The numbers that follow are not calculations or measurements: all are machine-learned estimates of what the specified method would give. Some random noise has been added.

The estimated HSE06 hybrid DFT prediction for the pairing energy (neutral pair from neutral constituents, > 0 is attractive) of a barium atom occupying a gallium lattice site adjacent to vanadium in an interstitial position in CuAu-I ordered In0.5Ga0.5As (No. 115, ordered arrangement of the alloy atoms) is 1.71 eV.
Method: estimated HSE06 hybrid DFT; property: pairing energy for neutral defects (energy released on pairing); structure: a pair made of iron on a lattice site and manganese in an interstitial position (Fe<sub>Ge</sub>–Mn<sub>i</sub>) in diamond-cubic Ge; value: about 1.72 eV.
Modelling the Ba_{Si}–Ba_{Si} pair in elemental silicon-I with estimated HSE06 hybrid DFT, one finds that the binding energy (positive if they attract) (between neutral defects) is 2.6 eV.
Density functional theory with estimated HSE06 hybrid DFT puts the total binding energy (energy released on assembling the neutral cluster from isolated neutral defects) for the As2Sn2V cluster in Si-I at 5.3 eV.
Property: total binding energy (energy released on assembling the neutral cluster from isolated neutral defects); system: a monovacancy with one Si and one As substituted in its first shell in α-germanium; estimated HSE06 hybrid DFT value: 1.2 eV.
The interfacial work of separation (both surfaces relaxed, impurity retained by the one that binds it more strongly) that estimated r2SCAN meta-GGA assigns to the Al(111)/MgB-terminated aluminium diboride-structured MgB2(10-14) interface after the addition of Cr at 7.8 atoms per nm² (remark: not checked against measurements) is about 3.1 J/m^2.
Within estimated r2SCAN meta-GGA, the best-site segregation energy for the TaGe2/Si(110) heterointerface hosting a substitutional Sb atom (remark: an idealized interface) comes to about -0.6 eV.
If you need the association energy (positive = bound) for neutral defects for As on Si's site next to interstitial Pt in diamond cubic Si (Fd-3m), estimated HSE06 hybrid DFT gives 0.46 eV.
Modelling the (Mo_i + As_Si) complex in Si with estimated HSE06 hybrid DFT, one finds that the binding energy (energy released on pairing) for neutral defects is 0.5 eV.
According to estimated HSE06 hybrid DFT, the binding energy (energy released when two neutral defects form a neutral pair) for an extra Pt atom on the monolayer paired with a single Pd adatom at nearest-neighbour distance in monolayer MoSe2 equals about 1.2 eV.
With estimated r2SCAN meta-GGA, the work of separation for Au(001) in contact with CuAl2-structured Ni2B(112) across an interface containing 1.3e15 O atoms per square centimetre (remark: not checked against measurements) is about 0.3 J/m^2.
The estimated r2SCAN meta-GGA number for the energy of segregation (dopant at the optimal interface site minus dopant in the semiconductor) of Re on SiGe(001) with a single Zn atom replacing Si at the interface (remark: an idealized interface) is -0.69 eV.
Based on estimated r2SCAN meta-GGA, the segregation energy (dopant energy at the best interface site minus that inside the semiconductor) for an interstitial Na atom at the plane of contact between Zr3Au and Ge(001) (remark: an idealized interface) is estimated at -1.7 eV.
For reference, the estimated r2SCAN+rVV10 work of separation (relaxed separated slabs minus the joined interface, per unit area, with the impurity on its preferred side) for the Pt3Sn(111)/Pd-terminated delafossite-structured PdCoO2(0001) stack with F impurities at 1.1e15 cm⁻² between the layers (remark: this method has passed no lab check, and failed one on pairs that react) is about 2.3 J/m^2.
Modelling Mo_Ga–Pt_i in cubic gallium(III) arsenide with estimated HSE06 hybrid DFT, one finds that the binding energy (positive if they attract) (between neutral defects) is 1.2 eV.
The E_b (neutral pair from neutral constituents, positive = bound) obtained with estimated HSE06 hybrid DFT for interstitial Pt next to Si substituting for Zn in zinc-blende ZnS is about 1.9 eV.
Estimated r2SCAN meta-GGA work of separation after relaxation for an overlayer of Ru(0001) on rhombohedral perovskite-structured LaAlO3(10-10) with B at a dose of 6.4e14 cm^-2 at the buried interface (remark: not checked against measurements): 1.88 J/m^2.
